Surrogate-model predictions

Compound & Symmetry & Case & Method & Remark & Result \\
\hline
wurtzite beryllia & - & Si_Be–In_Be & ML-estimated hybrid DFT (HSE06) & - & pairing energy ((In_Be–Si_Be)³⁻ formed from In_Be¹⁻ + Si_Be²⁻, positive means attraction) 0.96 eV \\
ferroelectric orthorhombic hafnia & - & Beᵢ–W_Hf & ML-predicted hybrid DFT (HSE06) & shallow levels aren't counted & transition level ε(4+/3+) measured from the VBM 2.71 eV \\
beta-silicon nitride & - & Cᵢ–Sn_Si & ML-predicted hybrid DFT (HSE06) & - & pairing energy ((Sn_Si–Cᵢ)¹⁺ formed from Sn_Si⁰ + Cᵢ¹⁺, positive means attraction) 0.28 eV \\
beta-Ga2O3 & C2/m & Cl on O's site next to W on Ga's site & estimated hybrid DFT (HSE06) & shallow levels aren't counted & transition level ε(4+/3+) measured from the VBM 1.45 eV \\
magnesia & - & Feᵢ–C_O & ML-predicted hybrid DFT (HSE06) & shallow levels aren't counted & transition level ε(6+/5+) measured from the VBM 0.59 eV \\
alpha-quartz silicon dioxide & P3₂21 & Feᵢ–Ba_Si & ML-predicted hybrid DFT (HSE06) & - & pairing energy ((Ba_Si–Feᵢ)²⁺ formed from Ba_Si⁰ + Feᵢ²⁺, positive means attraction) 2.41 eV \\
alpha-quartz germania & - & W_Ge–N_O & ML-predicted hybrid DFT (HSE06) & shallow levels aren't counted & transition level ε(0/1−) measured down from the CBM 0.81 eV \\
wurtzite AlN & P63mc & interstitial Co next to interstitial H & estimated hybrid DFT (HSE06) & - & pairing energy ((Coᵢ–Hᵢ)³⁺ formed from Coᵢ²⁺ + Hᵢ¹⁺, positive means attraction) -1.02 eV \\
rhombohedral LAO & - & Sn_Al–K_La & ML-predicted hybrid DFT (HSE06) & - & pairing energy ((K_La–Sn_Al)²⁻ formed from K_La²⁻ + Sn_Al⁰, positive means attraction) 0.05 eV \\
gallium(III) nitride & - & O_N–Mo_Ga & ML-estimated hybrid DFT (HSE06) & shallow levels aren't counted & transition level ε(4+/3+) measured from the VBM 0.05 eV \\
m-zirconium dioxide & - & N_O–Ba_Zr & estimated hybrid DFT (HSE06) & shallow levels aren't counted & transition level ε(1−/3−) measured from the VBM 2.87 eV \\
bixbyite indium(III) oxide & Ia-3 & Oᵢ–S_O & ML-estimated hybrid DFT (HSE06) & shallow levels aren't counted & transition level ε(5+/2+) measured from the VBM 0.91 eV \\
zinc(II) oxide & - & Znᵢ–Liᵢ & ML-predicted hybrid DFT (HSE06) & - & pairing energy ((Liᵢ–Znᵢ)¹⁺ formed from Liᵢ¹⁺ + Znᵢ²⁺ + 2 e⁻, positive means attraction) -0.32 eV \\
ordered Hf₀.₅Zr₀.₅O₂ & Pc & Si_Hf–F_O, ordered alloy structure & ML-hybrid DFT (HSE06) & - & pairing energy (neutral defects, positive means attraction) 0.8 eV \\
C-type yttria & - & Coᵢ–Nb_Y & ML-hybrid DFT (HSE06) & - & pairing energy ((Nb_Y–Coᵢ)¹⁻ formed from Nb_Y⁰ + Coᵢ¹⁻, positive means attraction) 0.63 eV \\
HfSiO4 & I41/amd & F on O's site next to Mn on Hf's site & ML-hybrid DFT (HSE06) & - & pairing energy ((F_O–Mn_Hf)¹⁺ formed from F_O¹⁺ + Mn_Hf⁰, positive means attraction) 0.26 eV \\
IGZO & P2/m & Ca_In–Al_Zn, ordered alloy structure & ML-predicted hybrid DFT (HSE06) & - & pairing energy (neutral defects, positive means attraction) 2.92 eV \\
corundum aluminum oxide & R-3c & Geᵢ diffusion, charge state +2 & estimated hybrid DFT (HSE06) & - & migration barrier 2.48 eV \\
zinc-blende ZnS & F-43m & diffusion of Zn-site Ni via Zn vacancies, charge state -2 & estimated hybrid DFT (HSE06) & - & migration barrier 1.35 eV \\
silicon & - & diffusion of Si-site Br via Si vacancies, charge state +2 & surrogate DFT (r2SCAN) & - & migration barrier 2.07 eV \\
cubic scandia & Ia-3 & Feᵢ–Al_Sc & surrogate hybrid DFT (HSE06) & shallow levels aren't counted & transition level ε(0/1−) measured from the VBM 5.44 eV \\
cubic boron arsenide & F-43m & Ta_B–Cd_B & ML-estimated hybrid DFT (HSE06) & - & pairing energy ((Cd_B–Ta_B)⁰ formed from Cd_B¹⁻ + Ta_B¹⁺, positive means attraction) 0.53 eV \\
cuprite copper(I) oxide & - & V_O–Nb_Cu & surrogate hybrid DFT (HSE06) & shallow levels aren't counted & transition level ε(1+/0) measured from the VBM 1.55 eV \\
TiO2 & P42/mnm & I migration by the interstitial mechanism, rutile, charge +1 & ML-estimated DFT (r2SCAN) & - & migration barrier 1.14 eV \\
zinc telluride & - & W_Zn–Al_Zn & ML-estimated hybrid DFT (HSE06) & shallow levels aren't counted & transition level ε(1+/0) measured from the VBM 1.69 eV \\
2H-WS2 & P63/mmc & Mg on W's site next to interstitial Mn & estimated hybrid DFT (HSE06) & shallow levels aren't counted & transition level ε(1−/2−) measured from the VBM 1.5 eV \\
indium(III) phosphide & - & S_P–Li_In & ML-estimated hybrid DFT (HSE06) & - & pairing energy ((Li_In–S_P)¹⁻ formed from Li_In²⁻ + S_P¹⁺, positive means attraction) 1.04 eV \\
4H-silicon carbide & P6₃mc & B_Si–Au_C & surrogate hybrid DFT (HSE06) & shallow levels aren't counted & transition level ε(1+/0) measured down from the CBM 2.52 eV \\
A-type lanthana & - & V_La–W_La & surrogate hybrid DFT (HSE06) & shallow levels aren't counted & transition level ε(4−/5−) measured down from the CBM 0.17 eV \\
CaF2 & Fm-3m & Cu migration by the vacancy mechanism, fluorite-type, on Ca's site, paired with a vacancy of Ca, charge -2 & ML-hybrid DFT (HSE06) & - & migration barrier 1.85 eV \\
rutile SnO2 & P42/mnm & Mg on Sn's site next to Nb on Sn's site & surrogate hybrid DFT (HSE06) & - & pairing energy (Fermi level at the valence band maximum, positive means attraction) 0.17 eV \\
C & Fd-3m & B on C's site next to interstitial H & ML-estimated hybrid DFT (HSE06) & - & pairing energy (neutral defects, positive means attraction) 3.61 eV \\